Machine-learning estimates, not calculations

At the estimated HSE06 level, the antimony vacancy paired with interstitial manganese in zinc-blende GaSb in F-43m shows a binding energy (attraction positive) for v_Sb(-1) + Mn_i(0) → v_Sb–Mn_i(-1) of 1.44 eV.